Learned estimates of DFT results (not first-principles results)

Calculations on LiPa$_2$TaO$_8$ (P$\bar{4}$2m) with ML-r2SCAN meta-GGA yield an average acoustic velocity of 3.1 km s⁻¹. Calculations on Ca$_2$ZnSbN (P2$_1$/m) with ML-r²SCAN+rVV10 yield a vibrational Helmholtz free energy at 1000 K of -363 meV/atom. With ML-r2SCAN meta-GGA, we obtain for Mg$_2$Nb$_2$O$_7$ (Pca2$_1$) a CB1–CB2 separation of 0.0 eV. Calculations on Ba$_3$InAs$_3$ (Pnma) with ML-r²SCAN+rVV10 and r²SCAN yield a hole Fröhlich coupling constant of 1.1. Calculations on Sc2PtBaGe2 (P3m1) with ML-r2SCAN meta-GGA yield a R at λ = 650 nm of 47 %. Calculations on Mg$_2$Ta$_2$O$_7$ (C2/m) with ML-r2SCAN meta-GGA yield a vibrational Helmholtz free energy at 298 K of 41 meV/atom. With ML-r²SCAN+rVV10, we obtain for the Tl(0001)/VSi$_2$(11$\bar{2}$1) interface (remark: this method failed a lab check) a work of adhesion W$_{ad}$ (at most 2γ_metal) of 0.9 J m⁻². Calculations on cubic Xe(100) on a trigonal La$_2$O$_2$S(0001) substrate with ML-r²SCAN+rVV10 with HSE06 band edges yield an electron barrier from La$_2$O$_2$S into Xe of 0.3 eV.